ML estimates for materials that may not exist:

When the AuCu/Ga2AsP(110) metal-semiconductor junction is calculated with ML-r2SCAN, the interface energy is 0.82 J/m².
We ran ML-r2SCAN on ScSb on Ga2AsSb(110) and found that its interface energy is 0.50 J/m².
We ran ML-r2SCAN on VPd3 on 6H-SiC(000-1) and found that its interface energy is 0.91 J/m².
When the MoAl5/InAs(001) metal-semiconductor junction is calculated with ML-r2SCAN, the interface energy is 0.99 J/m².
When the TaNi2/ZnO(000-1) metal-semiconductor junction is calculated with ML-r2SCAN, the interface energy is -0.35 J/m².
We ran ML-r2SCAN on Ni3Ge on c-BN(001) and found that its interface energy is 4.28 J/m².
We ran ML-r2SCAN on the Pd2As/Si(001) metal-semiconductor junction and found that its interface energy is -0.13 J/m².
When VPd2 on BeTe(001) is calculated with ML-r2SCAN, the interface energy is 0.72 J/m².
When TiPt8 on GaAs(110) is calculated with ML-r2SCAN, the interface energy is 0.22 J/m².
When the TaSi2/Cd2SeTe(001) metal-semiconductor junction is calculated with ML-r2SCAN, the interface energy is 1.56 J/m².
We ran ML-r2SCAN on the NiGa/AlGaN2(000-1) metal-semiconductor junction and found that its interface energy is 1.73 J/m².
We ran ML-r2SCAN on ScAs on CdZnTe2(110) and found that its interface energy is 0.50 J/m².